Estimates, from a fitted model

# ML-estimated formation enthalpy [eV/atom]; ML-estimated highest Raman-active frequency [cm⁻¹]; ML-estimated Debye characteristic temperature [K]
NTe2: 0.46 670 160
BaMg(SiO3)2: -3.32 1100 470
Cl12Fe2I10Pd3Rb6: -1.09 310 130
AsHNi2Se5: -0.23 950 200
BeMg5As4 (beryllium magnesium arsenide): -0.67 450 350
La3Fe13B2 (lanthanum iron boride): -0.10 460 330
ISbTa: -0.36 240 150
Br3N (R-3): 0.20 790 120